Machine-learning estimates for possibly hypothetical materials (not simulated directly)

[ML-r2SCAN with HSE06 band edges] TaNi2 on AlN(10-10) (remark: this method failed a lab check): Ec − EF at the interface = 2.80 eV
[ML-r2SCAN with HSE06 band edges] NbH₂/SiGe (110) contact (remark: this method failed a lab check): Ec − EF at the interface = 0.58 eV
[ML-r2SCAN with HSE06 band edges] LaTe/diamond (001) contact (remark: this method failed a lab check): Ec − EF at the interface = 4.17 eV
[ML-r2SCAN with HSE06 band edges] ZrH/ZnSe (110) contact (remark: this method failed a lab check): Ec − EF at the interface = 0.53 eV
[ML-r2SCAN with HSE06 band edges] Ti₂AlN/F-terminated diamond (110) contact (remark: this method failed a lab check): Ec − EF at the interface = 1.05 eV
[ML-r2SCAN with HSE06 band edges] LuB₂/H-terminated diamond (001) contact (remark: this method failed a lab check): Ec − EF at the interface = 4.57 eV
[ML-r2SCAN with HSE06 band edges] MgRh/diamond (110) contact (remark: this method failed a lab check): Ec − EF at the interface = 4.16 eV
[ML-r2SCAN with HSE06 band edges] ScSn₂/GaN (0001) contact (remark: this method failed a lab check): Ec − EF at the interface = 0.88 eV
[ML-r2SCAN with HSE06 band edges] V₃Pd/Si (001) contact, with Te segregation (remark: this method failed a lab check): Ec − EF at the interface = 0.39 eV
[ML-r2SCAN with HSE06 band edges] TaCr₂/c-BN (001) contact (remark: this method failed a lab check): Ec − EF at the interface = 3.19 eV
[ML-r2SCAN with HSE06 band edges] VGe₂/Ge (111) contact (remark: this method failed a lab check): Ec − EF at the interface = 0.65 eV
[ML-r2SCAN with HSE06 band edges] TaV₂/In₂AsP (110) contact (remark: this method failed a lab check): Ec − EF at the interface = -0.01 eV
[ML-r2SCAN with HSE06 band edges] NbAu₂/β-Ga₂O₃ (001) contact (remark: this method failed a lab check): Ec − EF at the interface = 0.15 eV
[ML-r2SCAN with HSE06 band edges] AuPt₂/CdZnTe₂ (001) contact (remark: this method failed a lab check): Ec − EF at the interface = 0.73 eV
[ML-r2SCAN with HSE06 band edges] HfPt₃/CdZnTe₂ (001) contact (remark: this method failed a lab check): Ec − EF at the interface = 0.81 eV
[ML-r2SCAN with HSE06 band edges] ErPt₃/ZnO (0001) contact (remark: this method failed a lab check; 4f levels left out): Ec − EF at the interface = -0.46 eV
[ML-r2SCAN with HSE06 band edges] TiGa₃/ZnO (0001̄) contact (remark: this method failed a lab check): Ec − EF at the interface = -0.05 eV
[ML-r2SCAN with HSE06 band edges] VAu₂/GaP (110) contact (remark: this method failed a lab check): Ec − EF at the interface = 1.35 eV
[ML-r2SCAN with HSE06 band edges] Pd2B on diamond(001) (remark: this method failed a lab check): Ec − EF at the interface = 4.42 eV
[ML-r2SCAN with HSE06 band edges] Ag on AlN(0001) (remark: this method failed a lab check): Ec − EF at the interface = 2.10 eV
[ML-r2SCAN with HSE06 band edges] Pt₃Ga/AlGaN₂ (0001) contact (remark: this method failed a lab check): Ec − EF at the interface = 2.31 eV
[ML-r2SCAN with HSE06 band edges] Ta₂Co/ZnS (110) contact (remark: this method failed a lab check): Ec − EF at the interface = 1.13 eV
[ML-r2SCAN with HSE06 band edges] YB₁₂/N-terminated diamond (110) contact (remark: this method failed a lab check): Ec − EF at the interface = 2.52 eV
[ML-r2SCAN with HSE06 band edges] NbAu₂/Si (001) contact, with Mg segregation (remark: this method failed a lab check): Ec − EF at the interface = 0.47 eV
[ML-r2SCAN with HSE06 band edges] SrSi/GaN (101̄0) contact (remark: this method failed a lab check): Ec − EF at the interface = 0.81 eV
[ML-r2SCAN with HSE06 band edges] ScH2 on GaP(001) (remark: this method failed a lab check): Ec − EF at the interface = 0.88 eV
[ML-r2SCAN with HSE06 band edges] MoPt₂Si₃/SiGe (110) contact (remark: this method failed a lab check): Ec − EF at the interface = 0.84 eV
[ML-r2SCAN with HSE06 band edges] Hf₂Si/diamond (001) contact (remark: this method failed a lab check): Ec − EF at the interface = 3.93 eV
[ML-r2SCAN with HSE06 band edges] CoAl on InGaAs2(110) (remark: this method failed a lab check): Ec − EF at the interface = -0.15 eV
[ML-r2SCAN with HSE06 band edges] WSi₂/ZnTe (110) contact (remark: this method failed a lab check): Ec − EF at the interface = 1.16 eV
[ML-r2SCAN with HSE06 band edges] Hf₅Ge₃/Ge (110) contact (remark: this method failed a lab check): Ec − EF at the interface = 0.52 eV
[ML-r2SCAN with HSE06 band edges] YIr₂/GaP (001) contact (remark: this method failed a lab check): Ec − EF at the interface = 0.95 eV